# ML estimates for real and hypothetical materials

Within ML-r2SCAN+rVV10 and r2SCAN, BaCaTeSe (R3m) is found to have an elastic stiffness constant C13 of 28 GPa.

Within ML-r²SCAN, RbNbO3 (Pbca) is found to have an elastic stiffness constant C13 of 26 GPa.

Within ML-r2SCAN+rVV10, C10H16Cl2Ti4O8 (R3) is found to have an elastic stiffness constant C13 of 10 GPa.

Lu2O2S (P-3m1) was studied in ML-r²SCAN, where its elastic stiffness constant C13 equals 87 GPa.

CaScZn4SnPt3 (Pm) was studied in ML-r²SCAN, where its elastic stiffness constant C13 equals 84 GPa.

Within ML-r²SCAN, CrNb2Se6 (C2/m) is found to have an elastic stiffness constant C13 of 22 GPa.

La7AgSn4Au24 (P-3m1) was studied in ML-r²SCAN, where its elastic stiffness constant C13 equals 79 GPa.

Within ML-r²SCAN, Ba3Mo2O9 (R-3m) is found to have an elastic stiffness constant C13 of 45 GPa.

Within ML-r²SCAN, InZr6Sn16RuO48 (P-1) is found to have an elastic stiffness constant C13 of 146 GPa.

Within ML-r2SCAN+rVV10, Ba4TlSe2S (P2/m) is found to have an elastic stiffness constant C13 of 27 GPa.

La2Pt3CuGa4 (P-4m2) was studied in ML-r²SCAN, where its elastic stiffness constant C13 equals 110 GPa.

Within ML-r²SCAN, Zr3Ni4Al4 (Immm) is found to have an elastic stiffness constant C13 of 114 GPa.

Within ML-r2SCAN+U, KLiMnSe2 (C2/m) is found to have an elastic stiffness constant C13 of 16 GPa.

Within ML-r²SCAN, SrAu2Re4 (P42/mnm) is found to have an elastic stiffness constant C13 of 125 GPa.

Within ML-r2SCAN+U, Be3Fe2RuO9 (P4/mmm) is found to have an elastic stiffness constant C13 of 131 GPa.

Ti2Co2Ir2BIn (P-4m2) was studied in ML-r²SCAN, where its elastic stiffness constant C13 equals 174 GPa.